Values estimated by a neural network for real and hypothetical materials (not first-principles results)

[ML-r2SCAN] Be4FePtRh6 (P-3m1, no. 164): electron-phonon resistivity at 300 K = 11.2 uOhm cm
[ML-r2SCAN] NbZr2As3 (P-3m1, no. 164): electron-phonon resistivity at 300 K = 48 uOhm cm